Machine-learning estimates, not calculations

| Compound | Space group | System | Functional | Remark | Result |
|---|---|---|---|---|---|
| α-Al2O3 | R-3c | Be on Al's site next to Li on Al's site | ML-predicted HSE06 hybrid DFT | - | pair binding energy (Be_Al (q = +1) + Li_Al (q = 0) -> (Be_Al-Li_Al) (q = +1), isolated defects minus complex) 0.98 eV |
| 2H-WSe2 | P63/mmc | Ti on W's site next to Ti on W's site | ML-predicted HSE06 hybrid DFT | - | pair binding energy (Ti_W (q = -1) + Ti_W (q = -1) -> (Ti_W-Ti_W) (q = -2), isolated defects minus complex) -0.17 eV |
| wurtzite BeO | P6₃mc, no. 186 | Moᵢ diffusion, 2+ charge state | ML-predicted r2SCAN meta-GGA | - | migration barrier 2.03 eV |
| tetragonal SrTiO3 | I4/mcm | Al on Sr's site next to F on O's site | ML-HSE06 hybrid DFT | - | pair binding energy (neutral defects, isolated defects minus complex) -0.05 eV |
| bixbyite Sc₂O₃ | Ia3̄, no. 206 | Geᵢ diffusion, 4+ charge state | ML-predicted r2SCAN meta-GGA | - | migration barrier 2.09 eV |
| ZnO | - | complex of O-site Cl and Zn-site Nb | surrogate HSE06 hybrid DFT | - | pair binding energy (neutral defects, isolated defects minus complex) -0.66 eV |
| monoclinic InGaZnO₄ | P2/m, no. 10 | complex of Zn-site Si and Ga-site Ta, ordered mixed crystal | surrogate HSE06 hybrid DFT | - | pair binding energy (Si_Zn (q = +2) + Ta_Ga (q = +2) + 2 e⁻ -> (Si_Zn-Ta_Ga) (q = +2), isolated defects minus complex) -0.76 eV |
| cuprite Cu₂O | - | complex of O-site F and Li at an interstitial site | ML-HSE06 hybrid DFT | - | pair binding energy (neutral defects, isolated defects minus complex) 1.67 eV |
| ZnTe | - | Coᵢ diffusion, 2+ charge state | surrogate r2SCAN meta-GGA | - | migration barrier 0.39 eV |
| monoclinic HfO₂ | - | complex of Hf-site Ca and Hf-site P | ML-predicted HSE06 hybrid DFT | shallow levels aren't counted | (3-/5-) transition level above the valence band 5.52 eV |
| α-quartz GeO₂ | - | complex of Ge-site Si and Co at an interstitial site | surrogate HSE06 hybrid DFT | - | pair binding energy (Si_Ge (q = 0) + Coᵢ (q = -1) -> (Si_Ge-Coᵢ) (q = -1), isolated defects minus complex) 0.25 eV |
| 2H-WS₂ | P6₃/mmc, no. 194 | complex of S-site C and S-site F | ML-predicted HSE06 hybrid DFT | shallow levels aren't counted | acceptor ionization energy (0/-) 0.55 eV |
| AlN | - | complex of Al-site C and Al-site Hf | ML-estimated HSE06 hybrid DFT | shallow levels aren't counted | (0/2-) transition level above the valence band 4.55 eV |
| sinoite (Si₂N₂O) | - | complex of O-site S and Co at an interstitial site | ML-predicted HSE06 hybrid DFT | - | pair binding energy (S_O (q = 0) + Coᵢ (q = 0) -> (S_O-Coᵢ) (q = 0), isolated defects minus complex) 0.56 eV |
| hexagonal La₂O₃ | - | complex of La-site Ba and Mn at an interstitial site | surrogate HSE06 hybrid DFT | shallow levels aren't counted | (0/-) acceptor level below the conduction band 1.65 eV |
| bixbyite In₂O₃ | - | complex of O-site Te and In-site W | surrogate HSE06 hybrid DFT | shallow levels aren't counted | (2+/+) double donor level below the conduction band 0.13 eV |
| ordered zinc-blende InGaAs₂ | P4̄m2, no. 115 | Ruᵢ diffusion, 2+ charge state | ML-estimated r2SCAN meta-GGA | - | migration barrier 0.98 eV |
| MgO | Fm-3m | N migration by the interstitial mechanism, rock-salt, charge -3 | surrogate r2SCAN meta-GGA | - | migration barrier 2.2 eV |
| zinc-blende CdTe | F-43m | Mn on Cd's site next to a vacancy of Cd | ML-HSE06 hybrid DFT | shallow levels aren't counted | donor ionization energy (+/0) 1.3 eV |
| ordered ferroelectric HfZrO₄ | Pc, no. 7 | Feᵢ diffusion, 4+ charge state | estimated r2SCAN meta-GGA | - | migration barrier 2.49 eV |
| c-BAs | - | complex of B-site Ca and As-site N | ML-estimated HSE06 hybrid DFT | - | pair binding energy (Ca_B (q = 0) + N_As (q = 0) -> (Ca_B-N_As) (q = 0), isolated defects minus complex) 1.73 eV |
| α-quartz SiO₂ | P3₂21, no. 154 | complex of Si-site C and O-site P | ML-estimated HSE06 hybrid DFT | - | pair binding energy (C_Si (q = 0) + P_O (q = 0) -> (C_Si-P_O) (q = 0), isolated defects minus complex) 2.15 eV |
| CaF2 | Fm-3m | Cl on F's site next to Re on Ca's site | ML-HSE06 hybrid DFT | - | pair binding energy (Fermi level in the middle of the gap, isolated defects minus complex) 0.84 eV |
| GaN | P63mc | H migration by the interstitial mechanism, wurtzite, charge -1 | surrogate r2SCAN meta-GGA | - | migration barrier 1.57 eV |
| monoclinic ZrO₂ | - | complex of Zr-site B and an O monovacancy | surrogate HSE06 hybrid DFT | shallow levels aren't counted | acceptor ionization energy (0/-) 4.32 eV |
| 4H-SiC | P63mc | N on C's site next to interstitial Cr | ML-HSE06 hybrid DFT | shallow levels aren't counted | (3+/2+) triple donor level above the valence band 0.36 eV |
| Nb | - | V_Nb-mediated Fe_Nb diffusion | ML-r2SCAN meta-GGA | - | migration barrier 1.14 eV |
| cubic diamond (C) | - | complex of Be on a lattice site and N at an interstitial site | ML-HSE06 hybrid DFT | - | pair binding energy (neutral defects, isolated defects minus complex) 4.82 eV |
| InP | - | complex of In-site Ge and In-site K | ML-predicted HSE06 hybrid DFT | - | pair binding energy (Fermi level at the valence band maximum, isolated defects minus complex) 0.5 eV |
| beta-Ga2O3 | C2/m | Ag on Ga's site next to Zn on Ga's site | estimated HSE06 hybrid DFT | - | pair binding energy (Ag_Ga (q = 0) + Zn_Ga (q = -1) -> (Ag_Ga-Zn_Ga) (q = -1), isolated defects minus complex) 0.27 eV |
| tetragonal HfSiO₄ | I4₁/amd, no. 141 | complex of Hf-site Cd and Si-site Cd | ML-predicted HSE06 hybrid DFT | - | pair binding energy (Cd_Hf (q = -2) + Cd_Si (q = -1) -> (Cd_Hf-Cd_Si) (q = -3), isolated defects minus complex) -0.23 eV |
| 2H-MoS₂ | - | complex of Mo-site P and Mo-site Sc | estimated HSE06 hybrid DFT | - | pair binding energy (neutral defects, isolated defects minus complex) 0.44 eV |